These notes report only estimates from a machine-learned model of what the named methods would give, not calculations or measurements. Some random noise has been added.

The predicted defect binding energy (pair and separate parts all uncharged, positive means bound) for the Ag-on-Ge substitution in the first coordination shell of substitutional W on the Si site in SiGe, ordered as zinc blende (the real alloy is random), using ML-predicted HSE06, is about 1.0 eV.
The value we adopt for the ML-predicted HSE06 defect-pair binding energy (all species neutral, positive for attraction) of the first-neighbour pair formed by a single In atom replacing Ge and the Au_Ge substitutional defect in SiGe is 0.46 eV.
As for an interstitial W atom at the Ga/Si(001) interface (remark: an idealized interface), the energy of segregation (dopant at the optimal interface site minus dopant in the semiconductor) with ML-predicted r2SCAN comes out at about -2.3 eV.
With the ML-predicted HSE06 functional, the incremental binding energy (separate cluster and interstitial minus the combined complex, all neutral) for Ge containing an extra Hf atom between lattice sites attached to a vacancy with three As on neighbouring lattice sites works out to 2.86 eV.
According to ML-predicted r2SCAN, the best-site segregation energy (interface minus semiconductor interior) for the Mn_i defect at the boundary between Ge(110) and a film of NiSi (remark: an idealized interface) equals -2.2 eV.
Density functional theory with ML-predicted HSE06 puts the binding energy (cost of moving the two defects far apart, all species neutral) for the first-neighbour pair formed by an added S atom on top of the layer and a single Sc adatom in monolayer MoS2 at 3.48 eV.
Note on Ru occupying one Si site next to Ca at a site normally held by Zr in zircon, ZrSiO4: complex binding energy (sum of the two neutral formation energies minus that of the neutral pair) with ML-predicted HSE06 is about 2.3 eV.
Modelling the 1NN complex of Te at a site normally held by S with an interstitial F atom in ZnS (F-43m) with ML-predicted HSE06, one finds that the neutral complex binding energy is about 0.30 eV.
Checked the ML-predicted HSE06 defect-pair binding energy (all species neutral, positive for attraction) for Ca on the Si sublattice directly beside Se at a site normally held by Si in silicon and got 2.9 eV.
What does ML-predicted HSE06 give for the pair binding energy (neutral charge states, negative if unbound) of the 1NN complex of one W atom in place of a host Ge atom with F substituting for Ge in SiGe? 1.54 eV.
For Se on the Si sublattice in the interfacial region of SrSi/SiGe(110) (remark: an idealized interface), the ML-predicted r2SCAN solute segregation energy (energy with the dopant at its preferred interface site less that with it in the semiconductor) is -3.10 eV.
Here the binding energy (drop in energy from two distant neutral defects to one neutral pair) for a pair of adjacent defects in litharge-type SnO comprising interstitial Na and interstitial Cu is given by ML-predicted HSE06 as about 0.6 eV.
For a defect pair in Ge with one Pd atom in an interstitial position next to a single Cr atom replacing Ge (remark: all defects neutral), the pairwise binding energy at the ML-predicted HSE06 level of theory is 1.2 eV.
